Machine-learning estimates for possibly hypothetical materials

compound, symmetry, theory, r2SCAN-calculated gap in the absence of spin-orbit effects [eV]
cubic PPtSb, P2₁3, ML-DFT (r2SCAN), 0.53